These calculated values have been blurred a little, so none is exact

{"compound": "4H-SiC", "system": "F–B defect pair (F_C–B_Si)", "method": "approximate HSE06", "binding energy of the complex (> 0 is attractive) for n-type limit, EF = Ec [eV]": 1.54}
{"compound": "InGaZnO4", "space_group": "P2/m", "system": "interstitial H next to interstitial H, an ordered alloy", "method": "approximate HSE06", "binding energy of the complex (> 0 is attractive) for Hᵢ¹⁺ + Hᵢ¹⁺ ⇌ (Hᵢ–Hᵢ)²⁺ [eV]": -0.72}
{"compound": "HfZrO4", "space_group": "Pc", "system": "Ga on Hf's site next to Ga on Hf's site, an ordered alloy", "method": "approximate HSE06", "remark": "the host may rearrange around Ga_Hf–Ga_Hf(0)", "binding energy of the complex (> 0 is attractive) for Ga_Hf⁰ + Ga_Hf⁰ ⇌ (Ga_Hf–Ga_Hf)⁰ [eV]": 2.28}
{"compound": "C", "space_group": "No. 227", "system": "Sn–B defect pair (Sn_C–B_C)", "method": "approximate HSE06", "binding energy of the complex (> 0 is attractive) for B_C¹⁻ + Sn_C⁰ + h⁺ ⇌ (B_C–Sn_C)⁰ [eV]": 1.03}
{"compound": "polar orthorhombic HfO₂", "space_group": "No. 29", "system": "Zr–Ta defect pair (Zr_Hf–Ta_Hf)", "method": "approximate HSE06", "remark": "some electrons of Ta_Hf–Zr_Hf(-5) may be the host's own; Ta_Hf–Zr_Hf(-5) may not be converged; some electrons of Ta_Hf(-4) may be the host's own", "binding energy of the complex (> 0 is attractive) for Ta_Hf⁴⁻ + Zr_Hf¹⁻ ⇌ (Ta_Hf–Zr_Hf)⁵⁻ [eV]": 0.3}
{"compound": "rutile SnO₂", "system": "vacancy–N defect pair (V_O–N_O)", "method": "approximate HSE06", "remark": "N_O–v_O(+6) may not be converged; the host may rearrange around N_O–v_O(+6); N_O(+4) may not be converged; the host may rearrange around N_O(+4)", "binding energy of the complex (> 0 is attractive) for N_O⁴⁺ + V_O²⁺ ⇌ (N_O–V_O)⁶⁺ [eV]": -1.81}